Estimates, from a fitted model

For each compound: ML-estimated fundamental gap [electronvolts]; ML-estimated bulk modulus [GPa]; ML-estimated shear modulus [GPa]
Pb0.04Zn0.96H6Se2O8 4.8, 28.5, 15
Ti3.84Hf0.16CdCu3O12 1.7, 212, 100
Mg2Fe4Sn2WO15 2.1, 178, 80
Ba2MgN2 1.2, 49.4, 22
Zn0.89Ge0.11S [F-43m, cubic] 3.1, 72, 31
K3SrIrN3 0.49, 38.4, 18
Sr0.75Ca0.25AlSiH [P3m1, trigonal] 0.59, 48.4, 37
Dy(AlS2)3 2.9, 57, 30
SnTi2O6 3.3, 205, 110
Ce0.3Y0.7V2BiO8 2.5, 109, 39
Zn2ErCuS4 2.3, 71, 31
Ti0.88Ge0.12O2 3.2, 197, 80
RhV(PbO4)2 1.6, 100, 39
Na0.3Ag0.7BiSe2 0.50, 48.5, 18
SmHCrO5 2.5, 73, 31
In2FeSe0.1S3.9 1.4, 56, 23
POF 6.6, 9.3, 7.2
ZnGaPS 2.6, 81, 44
Ge4S4.98O0.02 2.1, 22.5, 15
Hg2Ge0.75Sn0.25S4 2.1, 40.4, 18
In0.53Ga0.37Al0.092B0.008As 0.9, 67, 35
InS0.9Se0.1 1.8, 39.5, 21
Ba4Tm2Hf2Te5O21 3.6, 61, 35
Bi2O2.68Se0.32 2.2, 37.8, 26